ML estimates for possibly hypothetical materials (not calculations)

Task: estimate the ML-r²SCAN+rVV10 with HSE06 band edges result for the Al (111)–SrMoO4 (112) interface.
Answer: electron injection barrier 0.62 eV

Task: estimate the ML-HSE06 + spin-orbit coupling result for Ge/AlAs0.125P0.4375Sb0.4375, strained to AlAs (001) (remark: this method failed a lab check).
Answer: VBM of Ge relative to AlAs0.125P0.4375Sb0.4375 0.69 eV

Task: estimate the ML-r²SCAN+rVV10 result for HfZrRh2Sb2 (space group Pm) (temperature: 300).
Answer: directionally averaged lattice thermal conductivity κl at room temperature for a monoisotopic composition (Peierls–Boltzmann equation, r2SCAN) 15.0 W/(m·K)

Task: estimate the ML-r²SCAN+rVV10 result for the (10-13) surface of TiRh3Zn2 (space group P-3m1).
Answer: surface energy σ 2.53 J/m2

Q: What does ML-r²SCAN+rVV10 with HSE06 band edges give for a BaO (100) [Fm-3m]/Au2O3 (010) [Fdd2] stack?
A: The VBM of BaO relative to Au2O3 is 0.43 eV.

Q: What does ML-HSE06 + spin-orbit coupling give for GaAs0.125P0.875/ZnS, strained to GaAs (001) (remark: this method failed a lab check)?
A: The VBM of GaAs0.125P0.875 relative to ZnS is 1.06 eV.

Q: What does ML-r²SCAN give for CaZr(SeO4)3 (space group R3c)?
A: The hole effective mass is 11.4 m_0.

Task: estimate the ML-r²SCAN result for the (112) surface of Ti4FeZn (space group P4/mmm).
Answer: vacuum work function 4.11 eV

Q: What does ML-r²SCAN on a learned potential's paths give for Cu migration by the interstitial mechanism in Cu3S (space group Pm-3m) (charge: 1, path: the easiest)?
A: The activation energy for migration is 0.17 eV.

Q: What does ML-r²SCAN+rVV10 give for the (111) surface of Li2Sn2S3 (space group P2_1/c)?
A: The VBM depth below vacuum is 4.66 eV.

Task: estimate the ML-r²SCAN with HSE06 band edges result for the ScP/GaN (000-1) interface (remark: this method failed a lab check).
Answer: electron injection barrier 0.28 eV

Q: What does ML-r²SCAN+rVV10 give for FrCsNa2TiSe4 (space group I-42m)?
A: The hole effective mass is 2.31 m_0.

Task: estimate the ML-r²SCAN+rVV10 result for NiIn2Te4 (space group P1).
Answer: free-carrier plasma frequency 0.77 eV

Task: estimate the ML-HSE06 + spin-orbit coupling result for In0.625Ga0.375P/In0.25Al0.75As0.8125Sb0.1875 on Ge(110) (remark: this method failed a lab check).
Answer: CBM of In0.25Al0.75As0.8125Sb0.1875 relative to In0.625Ga0.375P -0.05 eV

Q: What does ML-r²SCAN give for W alloyed with Ba (T = 600 K)?
A: The Gibbs free energy of grain boundary segregation is -3.08 eV.

Q: What does ML-r²SCAN+rVV10 with HSE06 band edges give for Fm-3m RbCl(100) on P21 Te2O5(10-1), fit 4?
A: The VBM of RbCl relative to Te2O5 is 0.64 eV.